Surrogate-model predictions

| Formula | Method | Remark | Result |
|---|---|---|---|
| Fm-3m Ag(100) on R-3c TeO3(11-20) | surrogate r²SCAN+rVV10 | this method failed a lab check: work of separation | work per unit area to separate the interface into two free surfaces 2.1 J/m^2 |
| P6/mmm YGa2(10-11) on F-43m AlAs(110) | surrogate r²SCAN+rVV10 | this method failed a lab check: work of separation | work per unit area to separate the interface into two free surfaces 1.5 J/m^2 |
| hexagonal Co (0001)/LiNbO3 (11-20) | surrogate r²SCAN+rVV10 | this method failed a lab check: work of separation | work per unit area to separate the interface into two free surfaces 1.6 J/m^2 |
| Hf2S (10-10)/InI (001) | surrogate r²SCAN+rVV10 | this method failed a lab check: work of separation | work per unit area to separate the interface into two free surfaces 1.2 J/m^2 |
| ZrAl3 (001)/Hf3AlN (001) | surrogate r²SCAN+rVV10 | - | work per unit area to separate the interface into two free surfaces 3.1 J/m^2 |
| Nb5B6 (010)/fcc Co (110) | surrogate r²SCAN+rVV10 | - | work per unit area to separate the interface into two free surfaces 4.2 J/m^2 |
| P21/c La2SiO5(100) on R-3m NaLuS2(0001) | surrogate r²SCAN+rVV10 | - | work per unit area to separate the interface into two free surfaces 0.9 J/m^2 |
| Ta2AlC (0001)/Zr5Ge3 (10-10) | surrogate r²SCAN+rVV10 | - | work per unit area to separate the interface into two free surfaces 4.6 J/m^2 |
| Yb (100)/Ba2OTe (001) | surrogate r²SCAN+rVV10 | this method failed a lab check: work of separation | work per unit area to separate the interface into two free surfaces 0.5 J/m^2 |
| TaN (10-10) (P-6m2)/SrF2 (110) | surrogate r²SCAN+rVV10 | this method failed a lab check: work of separation | work per unit area to separate the interface into two free surfaces 0.5 J/m^2 |
| RuAl(110) on MgTiO3(10−14) (ilmenite structure) | surrogate r²SCAN+rVV10 | this method failed a lab check: a work of adhesion's change between two substrates | reversible work per unit area to separate the interface into two free surfaces 1.4 J/m^2 |
| P4/nmm ZrSiS(001) on R-3 BaSnF6(10-10) | surrogate r²SCAN+rVV10 | this method failed a lab check: work of separation | work per unit area to separate the interface into two free surfaces 0.6 J/m^2 |